Rough figures, taken from calculations and perturbed at random

4H-SiC, complex of Ga on the Si sublattice and C on the Si sublattice at nearest-neighbour separation; approximate HSE06; reaction energy gain for C_Si(0) + Ga_Si(0) → C_Si–Ga_Si(0): 0.27 eV
wurtzite ZnO, N on O's site next to S on O's site; approximate HSE06 (remark: N_O–S_O can rearrange into a lower defect; the host may rearrange around N_O(+3)); binding energy of the +3 complex: 0.79 eV
wurtzite AlN, C on N's site next to a vacancy of Al; approximate HSE06 (remark: C_N–v_Al can rearrange into a lower defect; v_Al can rearrange into a lower defect); energy lowering upon pairing, C_N(-1) + v_Al(-2) → C_N–v_Al(-3): 0.27 eV
alpha-quartz SiO2 [P3221], 1NN complex of a single B atom replacing Si with the Zr_Si substitutional defect; approximate HSE06; defect-pair binding energy for B_Si(0) + Zr_Si(0) → B_Si–Zr_Si(0): 0.47 eV